Machine-learning estimates, not calculations

## SiC (P63mc), As_Si-V_Si pair in the -1 charge state, 4H
surrogate r2SCAN results
diffusion barrier: 3.85 eV